A fitted model's guesses for materials that may not exist:

With an ML model of the study of adsorption in HSE06 (starting from r2SCAN's structures), we obtain for the (210) face of Pd2Sb (Fm-3m, cubic) a H adsorption energy (HSE06) of -0.14 eV. Calculations on the (0001) face of Al2Cu3Ti3 (R3m, rhombohedral) with an ML model of the study of adsorption in HSE06+D4 (starting from r2SCAN's structures) yield an E_ads(H) from HSE06+D4 of -0.72 eV. With ML-BEEF-vdW, on RPBE's structures, we obtain for the (10-10) face of Ir2La2Mg4Zn (P3121, trigonal) a H adsorption energy (BEEF-vdW) of -0.56 eV. With an ML model of the study of adsorption in HSE06 (starting from r2SCAN's structures), we obtain for the (160) face of CaGe2La (Amm2, orthorhombic) a H adsorption energy (HSE06) of -0.45 eV. Calculations on the (111) face of As8Cu3Pd (P2/m, monoclinic) with ML-RPBE yield an OH adsorption energy using the revised PBE functional of Hammer, Hansen and Nørskov of 0.33 eV. Calculations on the (10-12) surface of W2N3 (P63/mcm) with an ML model of the study of adsorption in HSE06 (starting from r2SCAN's structures) yield a CO adsorption energy (HSE06) of -1.85 eV. Calculations on the (120) face of CoCrGa2 (P21/c, monoclinic) with ML-RPBE yield a ΔE_S (RPBE) of -1.43 eV. With an ML model of the study of adsorption in HSE06+D4 (starting from r2SCAN's structures), we obtain for the (001) face of LaPd5Si (P4/mmm, tetragonal) an E_ads of OH (HSE06+D4) of -1.28 eV. Calculations on the (301) face of IrNiPd2 (I4/mmm, tetragonal) with ML-RPBE yield a ΔE_O (RPBE) of 0.62 eV. Calculations on the (112) face of Bi2Nb5Si (I4/mcm, tetragonal) with ML-r²SCAN yield a r²SCAN adsorption energy of OOH of 1.80 eV. With ML-RPBE, we obtain for the (110) face of AsB2Mg2Rh5 (P4/mbm, tetragonal) a ΔE_N (RPBE) of 0.24 eV. Calculations on the (001) face of Ir3Pd2 (Pmmn, orthorhombic) with an ML model of the study of adsorption in HSE06+D4 (starting from r2SCAN's structures) yield an E_ads(H) from HSE06+D4 of -0.60 eV. Calculations on the (100) surface of CdZn4Se4S (Imm2) with an ML model of the study of adsorption in HSE06+D4 (starting from r2SCAN's structures) yield an E_ads of CO (HSE06+D4) of -0.38 eV. Calculations on the (101) face of IrNiTaZn (I-4m2, tetragonal) with an ML model of the study of adsorption in HSE06 (starting from r2SCAN's structures) yield a S adsorption energy (HSE06) of -2.30 eV. With ML-r²SCAN, we obtain for the (001) face of RhSc2Sn (P4/mmm, tetragonal) an Ead of H using r²SCAN of -0.69 eV. With an ML model of the study of adsorption in HSE06+D4 (starting from r2SCAN's structures), we obtain for the (101) face of Au6CuZn2 (P42/mnm, tetragonal) an E_ads(N) from HSE06+D4 of 2.10 eV. Calculations on the (11-20) face of AsCuTl2 (R3m, rhombohedral) with an ML model of the study of adsorption in HSE06+D4 (starting from r2SCAN's structures) yield an E_ads of CO (HSE06+D4) of -0.54 eV. Calculations on the (013) face of As2BaNa3 (Immm, orthorhombic) with an ML model of the study of adsorption in HSE06+D4 (starting from r2SCAN+rVV10's structures) yield an E_ads(H) from HSE06+D4 of -0.22 eV. With ML-r²SCAN, we obtain for the (311) face of BiCo2 (Fm-3m, cubic) an Ead of F using r²SCAN of -0.65 eV. With ML-r²SCAN, we obtain for the (111) surface of CoIrP (F-43m) an Ead of C using r²SCAN of 2.60 eV. Calculations on the (10-14) surface of In2SbTe (R-3m) with ML-RPBE yield a CO adsorption energy using the revised PBE functional of Hammer, Hansen and Nørskov of -0.03 eV. With ML-r²SCAN, we obtain for the (100) face of CeGe3Rh (I4mm, tetragonal) an Ead of C using r²SCAN of 2.93 eV. Calculations on the (10-14) surface of Sc8Al4NO3 (R3m) with ML-RPBE yield a ΔE_N (RPBE) of -2.34 eV. With an ML model of the study of adsorption in HSE06+D4 (starting from r2SCAN's structures), we obtain for the (311) face of Ga2Nb (Cmmm, orthorhombic) an E_ads(O) from HSE06+D4 of -1.16 eV. Calculations on the (0001) face of ordered Sr0.5Ca1.5Ge0.5Sn0.5 (R-3m, rhombohedral) with ML-RPBE yield a ΔE_C (RPBE) of 3.78 eV. With ML-BEEF-vdW, on RPBE's structures, we obtain for the (102) face of Au3Co4La (P4/mmm, tetragonal) a CO adsorption energy (BEEF-vdW) of -1.34 eV. With an ML model of the study of adsorption in HSE06 (starting from r2SCAN's structures), we obtain for the (110) face of Ge7In6La4Li2Mg (F-43m, cubic) a CO adsorption energy (HSE06) of -0.68 eV. With ML-r²SCAN, we obtain for the (10-10) face of BeC4Co7Hf4Ti28 (P-3m1, trigonal) an Ead of H using r²SCAN of -1.25 eV. With ML-BEEF-vdW, on RPBE's structures, we obtain for the (10-10) face of Bi12La5Ru19 (P-62m, hexagonal) an OH adsorption energy (BEEF-vdW) of -1.11 eV. Calculations on the (10-10) face of LaO3Tl (R-3c, rhombohedral) with an ML model of the study of adsorption in HSE06 (starting from r2SCAN's structures) yield an OH adsorption energy (HSE06) of 1.38 eV. With an ML model of the study of adsorption in HSE06 (starting from r2SCAN's structures), we obtain for the (10-116) surface of Ag4ScP3Te8 (R-3m) a H adsorption energy (HSE06) of -0.12 eV. Calculations on the (321) face of ordered In0.8Al0.2P (I-4, tetragonal) with an ML model of the study of adsorption in HSE06+D4 (starting from r2SCAN's structures) yield an E_ads of CO (HSE06+D4) of -0.58 eV.